Surrogate-model predictions

Within estimated r²SCAN+rVV10, orthorhombic VB(010) on top of tetragonal VNi<sub>3</sub>(112) is found to have a work of separation of 5.95 J/m².
Within estimated r²SCAN+rVV10, Bi<sub>2</sub>O<sub>3</sub>(−101) (bismite structure) covered by Cd(0001) (remark: this method failed a lab check: a work of adhesion's change between two substrates) is found to have a work of separation of 0.57 J/m².
Within estimated r²SCAN+rVV10, tetragonal MgF<sub>2</sub>(100) on top of trigonal BaMg<sub>2</sub>As<sub>2</sub>(0001) is found to have a work of separation of 0.56 J/m².
Pm-3m CsPbBr3(100) on Pn-3m Cu2O(110) was studied in estimated r²SCAN+rVV10, where its work of separation equals 1.03 J/m².
Within estimated r²SCAN+rVV10, trigonal TiSe<sub>2</sub>(0001) on top of tetragonal CuAlSe<sub>2</sub>(101) (remark: this method failed a lab check: work of separation) is found to have a work of separation of 0.27 J/m².
Within estimated r²SCAN+rVV10, tetragonal WB(112) on top of cubic LaPt<sub>2</sub>(100) is found to have a work of separation of 3.02 J/m².
Within estimated r²SCAN+rVV10, R-3m Pt2Te3(0001) on R-3m PtTe(0001) is found to have a work of separation of 0.59 J/m².
cubic ZrMo<sub>2</sub>(110) on top of cubic ZrN(100) was studied in estimated r²SCAN+rVV10, where its work of separation equals 2.91 J/m².
Fm-3m NdSb(100) on Aea2 Si2CN4(100) was studied in estimated r²SCAN+rVV10 (remark: this method failed a lab check: work of separation), where its work of separation equals 1.19 J/m².
Within estimated r²SCAN+rVV10, Cmcm TiSi2(021) on R-3m CdCN2(01-12) (remark: this method failed a lab check: work of separation) is found to have a work of separation of 0.9 J/m².
Within estimated r²SCAN+rVV10, Pnma Co2Si(101) on R3m Sb2TeSe2(0001) (remark: this method failed a lab check: work of separation) is found to have a work of separation of 1.55 J/m².
Within estimated r²SCAN+rVV10, orthorhombic Hf<sub>3</sub>AlN(001) on top of monoclinic Ga<sub>4</sub>GeO<sub>8</sub>(001) (remark: this method failed a lab check: work of separation) is found to have a work of separation of 3.33 J/m².